ML-r²SCAN with hybrid band edges gives amorphous Ti0.6Be0.4O1.37N0.15 deposited on InAlAs2 (remark: a learned potential made the glass; this method failed a lab check) a conduction-edge offset (insulator relative to the semiconductor) of 0.52 eV.

ML-r²SCAN with hybrid band edges gives amorphous GeO1.71N0.19 deposited on SiGe3 (remark: a learned potential made the glass; this method failed a lab check) a conduction-edge offset (insulator relative to the semiconductor) of 0.88 eV.

ML-r²SCAN with hybrid band edges gives amorphous Sc0.9Hf0.1O1.55 deposited on GaN (remark: a learned potential made the glass; this method failed a lab check) a conduction-edge offset (insulator relative to the semiconductor) of 1.70 eV.

ML-r²SCAN with hybrid band edges predicts that amorphous Nb0.9Ga0.1O2.4 deposited on GaN (remark: a learned potential made the glass; this method failed a lab check) has a conduction-edge offset (insulator relative to the semiconductor) of 0.83 eV.

ML-r²SCAN with hybrid band edges predicts that amorphous Mg2Tm2O5 deposited on GaN (remark: a learned potential made the glass; this method failed a lab check; 4f levels left out) has a conduction-edge offset (insulator relative to the semiconductor) of 1.18 eV.

ML-r²SCAN with hybrid band edges gives amorphous Ho0.8Mg0.2O1.4 deposited on SiGe (remark: a learned potential made the glass; this method failed a lab check; 4f levels left out) a conduction-edge offset (insulator relative to the semiconductor) of 1.99 eV.

ML-r²SCAN with hybrid band edges gives amorphous Sc0.8Si0.2O1.16N0.29 deposited on SiGe3 (remark: a learned potential made the glass; this method failed a lab check) a conduction-edge offset (insulator relative to the semiconductor) of 2.22 eV.

ML-r²SCAN with hybrid band edges predicts that amorphous Ta0.8Si0.2O2.06N0.23 deposited on GaN (remark: a learned potential made the glass; this method failed a lab check) has a conduction-edge offset (insulator relative to the semiconductor) of 1.23 eV.

ML-r²SCAN with hybrid band edges gives amorphous Al0.9Ta0.1O1.6 deposited on InGaAs2 (remark: a learned potential made the glass; this method failed a lab check) a conduction-edge offset (insulator relative to the semiconductor) of 3.17 eV.

ML-r²SCAN with hybrid band edges predicts that amorphous Mg0.8Ga0.2O1.1 deposited on GaN (remark: a learned potential made the glass; this method failed a lab check) has a conduction-edge offset (insulator relative to the semiconductor) of 0.73 eV.

ML-r²SCAN with hybrid band edges gives amorphous Al0.6Si0.4O0.38N0.88 on 4H-SiC (remark: a learned potential made the glass; this method failed a lab check) a conduction-edge offset (insulator relative to the semiconductor) of 0.99 eV.

ML-r²SCAN with hybrid band edges predicts that amorphous Hf0.9Sc0.1O1.67N0.19 deposited on SiGe (remark: a learned potential made the glass; this method failed a lab check) has a conduction-edge offset (insulator relative to the semiconductor) of 1.81 eV.

ML-r²SCAN with hybrid band edges gives amorphous Al0.9Ho0.1O0.91N0.39 deposited on GaN (remark: a learned potential made the glass; this method failed a lab check; 4f levels left out) a conduction-edge offset (insulator relative to the semiconductor) of 1.86 eV.

ML-r²SCAN with hybrid band edges predicts that amorphous Y0.9Si0.1O1.33N0.15 on 4H-SiC (remark: a learned potential made the glass; this method failed a lab check) has a conduction-edge offset (insulator relative to the semiconductor) of 0.30 eV.

ML-r²SCAN with hybrid band edges predicts that amorphous Al0.7Si0.3O1.22Sm0.52 on monolayer WSe2 (remark: a learned potential made the glass; this method failed a lab check; 4f levels left out) has a conduction-edge offset (insulator relative to the semiconductor) of 2.15 eV.

ML-r²SCAN with hybrid band edges gives amorphous B0.5La0.5O0.91N0.39 deposited on GaN (remark: a learned potential made the glass; this method failed a lab check) a conduction-edge offset (insulator relative to the semiconductor) of 1.93 eV.